A fitted model's guesses for known or invented materials (not first-principles results).

ML-r2SCAN on a learned potential's paths predicts that Fe vacancy (v_{Fe}) diffusion in Fe7Ta [P-6m2] (path: the easiest) has a migration energy of 0.66 eV.
ML-HSE06 on a learned potential's paths gives Al hopping between interstitial positions in Al4SbP3 [P-43m] (ion charge: 3, path: the easiest) a migration energy of 1.00 eV.